Estimates, from a fitted model

For each compound: ML-estimated band-gap energy [electron-volts]; ML-estimated Debye temperature θ_D [K]; ML-estimated thermal conductivity [W/(m K)]
Na2Rh6Cu2Se13Sn | 0.58 210 1.3
I41/a Pb0.4Ca0.297Zn0.003Sr0.3MoO4 | 3.61 310 1.9
MgCaGeO4 | 5.61 530 3.7
FeBa2SbO6 | 2.13 450 4.8
Sb2Se2.9S0.1 | 1.16 170 0.8
RePOI8 | 1.21 100 0.65
SnIn2Li2Se6 | 2.06 200 1.8
Sn2VYCa2O10 | 3.20 490 1.6